Estimates from a network trained on simulations for real and hypothetical materials (not first-principles results).

With ML-DFT (r2SCAN), we obtain for V1 W1 [Pm-3m, No. 221] a volume-normalized absorption cross section of a small nanosphere in water (400–700 nm) of 10.9 μm²/μm³.